Machine-learning estimates for real and hypothetical materials (not first-principles results).

Task: estimate the ML-r²SCAN result for BiCa on amorphous Al2O3 (remark: a learned potential made the glass; this method failed a lab check).
Answer: effective work function (EWF) 3.5 eV

Q: What does ML-r2SCAN+rVV10 give for amorphous Ga22Te46S32 (remark: a learned potential made the glass)?
A: The modulus of elasticity is 25 GPa.

Task: estimate the ML-HSE06 result for In2C4As2N2H16P7 in #15.
Answer: predicted band gap 2.9 eV

Task: estimate the ML-r²SCAN result for Ga2 O10 Tl4 W1 Zr1 in #54.
Answer: formation energy per atom -1.9 eV/atom